Task: estimate the ML-r²SCAN with HSE06's shift result for amorphous Ti15Si45Se40 (remark: a learned potential made the glass; this method failed a lab check).
Answer: estimated optical band gap (Tauc) 1.64 eV

Q: What does ML-r²SCAN with HSE06's shift give for amorphous Te45Se29Al26 oxide (remark: a learned potential made the glass; this method failed a lab check)?
A: The estimated optical band gap (Tauc) is 3.96 eV.